Estimates for ideal, clean interfaces

PdCoO2(0001)/pentatantalum trisilicide (110) interface | ML-predicted r2SCAN+rVV10 | work of separation 5.9 J m⁻²
molybdenum mononitride (10-11)/tetragonal molybdenum dioxide (101) interface | ML-predicted r2SCAN+rVV10 | work of separation 2.7 J m⁻²
calcium(001)/YLF(112) (scheelite structure) stack | ML-predicted r2SCAN+rVV10 (remark: this method failed a lab check: a work of adhesion's change between two substrates) | work of separation 0.6 J m⁻²
copper(111)/lithium selenide (110) interface | ML-predicted r2SCAN+rVV10 (remark: this method failed a lab check: work of separation) | work of separation 1 J m⁻²
chromium tetraboride (100)/strontium(0001) interface | ML-predicted r2SCAN+rVV10 | work of separation 2.6 J m⁻²
gallium telluride (20-1)/silver bromide (110) interface | ML-predicted r2SCAN+rVV10 | work of separation 0.3 J m⁻²
palladium(100)/niobium arsenide (101) interface | ML-predicted r2SCAN+rVV10 | work of separation 3.7 J m⁻²
diiron boride (001)/thallium bromide (100) interface | ML-predicted r2SCAN+rVV10 (remark: this method failed a lab check: work of separation) | work of separation 0.7 J m⁻²
nickel subsulfide (10-11)/palladium monotelluride (10-10) interface | ML-predicted r2SCAN+rVV10 | work of separation 0.8 J m⁻²
P6/mmm TiB2(0001) on P63/mmc Ti(0001) | ML-predicted r2SCAN+rVV10 | work of separation 8.9 J m⁻²
LaRh2(100)/lanthanum bismuthide (100) interface | ML-predicted r2SCAN+rVV10 | work of separation 1.8 J m⁻²
Ti2GaC(0001)/Cu3VS4(110) interface | ML-predicted r2SCAN+rVV10 (remark: this method failed a lab check: work of separation) | work of separation 2.8 J m⁻²
CsCuO(010)/zirconium trisulfide (001) interface | ML-predicted r2SCAN+rVV10 | work of separation 0.4 J m⁻²
copper zinc germanium sulfide (001)/magnesium scandium sulfide (100) interface | ML-predicted r2SCAN+rVV10 | work of separation 0.7 J m⁻²
manganese arsenide (10-10)/PaAs(100) interface | ML-predicted r2SCAN+rVV10 | work of separation 1.5 J m⁻²
P63/mmc LiO(10-10) on P63mc AlN(10-10) | ML-predicted r2SCAN+rVV10 | work of separation 1.2 J m⁻²